Estimates for ideal, clean interfaces

When cubic PtSn₂(111) deposited on tetragonal TaO₂(100) is calculated with ML-predicted r2SCAN+rVV10, the work of separation is 0.41 J m⁻².
We ran ML-predicted r2SCAN+rVV10 on orthorhombic TiGe₂(001) deposited on rhombohedral Ni₃Se₂(101̄1) and found that its work of separation is 1.81 J m⁻².
When tetragonal Mo₂N(100) deposited on CuAu-type NbIr(110) is calculated with ML-predicted r2SCAN+rVV10, the work of separation is 4.6 J m⁻².
We ran ML-predicted r2SCAN+rVV10 on orthorhombic Ni₂Si(101) deposited on pyrite-type PdAs₂(111) and found that its work of separation is 2.63 J m⁻².